Estimated by a model fitted to DFT

We ran ML-estimated r²SCAN+rVV10 on the Pt2B (0001)/magnesium tungstate (010) interface (remark: this method failed a lab check: work of separation) and found that its interface separation energy is 0.63 J m⁻². We ran ML-estimated r²SCAN+rVV10 on the cobalt(II,III) oxide (100)/Sr3Ti2O7 (001) interface and found that its interface separation energy is 2.16 J m⁻². When P63mc ZnO(10-10) on I41/amd NbBO4(100) is calculated with ML-estimated r²SCAN+rVV10, the interface separation energy is 0.98 J m⁻². When the tin (100)/magnesium silicon arsenide (101) interface is calculated with ML-estimated r²SCAN+rVV10 (remark: this method failed a lab check: work of separation), the interface separation energy is 0.88 J m⁻². When the titanium monoxide (201)/thallium bromide (110) interface is calculated with ML-estimated r²SCAN+rVV10 (remark: this method failed a lab check: work of separation), the interface separation energy is 0.9 J m⁻². When Pm-3n Nb3Ge(100) on F-43m SiC(110) is calculated with ML-estimated r²SCAN+rVV10 (remark: this method failed a lab check: work of separation), the interface separation energy is 3.65 J m⁻². When P3221 SiO2(01-11) on Pm-3m Ca3PN(110) is calculated with ML-estimated r²SCAN+rVV10, the interface separation energy is 1.53 J m⁻². When the hafnium dihydride (101)/barium stannate (110) interface is calculated with ML-estimated r²SCAN+rVV10 (remark: this method failed a lab check: work of separation), the interface separation energy is 2.72 J m⁻².